# Estimates from a network trained on simulations for materials that may not exist (not calculations)

- CuBaAs2AlO5 [R3m], (11-20) surface: ML-r2SCAN meta-GGA E$_{vac}$ − E$_{VBM}$ 4.43 eV
- As$_{2}$AgO$_{6}$(100) surface [No. 9]: ML-r²SCAN+D4 E$_{vac}$ − E$_{VBM}$ 7.96 eV
- CsAg$_{2}$S$_{4}$(10-1) surface [No. 2]: ML-r²SCAN+rVV10 E$_{vac}$ − E$_{VBM}$ 4.11 eV
- Sr$_{2}$Hf$_{7}$O$_{16}$(2-1-11) surface [No. 162]: ML-r2SCAN meta-GGA E$_{vac}$ − E$_{VBM}$ 6.58 eV
- KZn3O2(0001) [R-3m]: ML-r²SCAN+U+rVV10 E$_{vac}$ − E$_{VBM}$ 2.35 eV
- BaSrTi$_{2}$O$_{6}$(010) surface [No. 38]: ML-r2SCAN meta-GGA E$_{vac}$ − E$_{VBM}$ 6.15 eV
- H$_{4}$C$_{6}$BrNO$_{3}$(010) surface [No. 14]: ML-r²SCAN+rVV10 E$_{vac}$ − E$_{VBM}$ 6.07 eV
- Mg3AsP [Pm-3m], (110) surface: ML-r2SCAN meta-GGA E$_{vac}$ − E$_{VBM}$ 3.67 eV